Rough figures, taken from calculations and perturbed at random

formula; symmetry; case; method; remark; result
HfZrO4; Pc; Ti replacing a Hf atom, an ordered alloy; approximate HSE06; the host may rearrange around Ti_Hf(+2); thermodynamic charge transition level (+2/+1) from the valence band 0.51 eV
polar orthorhombic HfO2; -; nearest-neighbour pair of the Sr_Hf substitutional defect and the Zr_Hf substitutional defect; approximate HSE06; "the host may rearrange around Sr_Hf–Zr_Hf(+2); the host may rearrange around Sr_Hf–Zr_Hf(+1)"; position of the +2/+1 level above the VBM 0.13 eV
4H-SiC; -; nearest-neighbor pair of a P_Si substitution and O at a C site; approximate HSE06; -; transition level above valence band (+2/+1) 0.97 eV
zircon, ZrSiO4; -; 1NN complex of the Y_Zr substitutional defect with one La atom in place of a host Zr atom; approximate HSE06; -; 0/-1 level, VBM-referenced 0.38 eV
silicon; -; Fe_i defect with Ga at a site normally held by Si as its nearest neighbour; approximate HSE06; at or just beyond a band edge in HSE06; 0/-1 ionization level above the VBM 1.46 eV
2H-MoS2; -; complex of a Ta atom occupying a Mo site and a H interstitial; approximate HSE06; -; location of ε(0/-1) above the valence band edge 0.78 eV
zinc-blende GaAs; -; nearest-neighbor pair of Si replacing a Ga atom and an O atom occupying an As site; approximate HSE06; O_As–Si_Ga(-2) has rearranged away from the named sites; transition level above valence band (0/-2) 1.45 eV
wurtzite GaN; -; B_Ga-Li_Ga pair; approximate HSE06; -; ε(-1/-2) above the valence band maximum 1.73 eV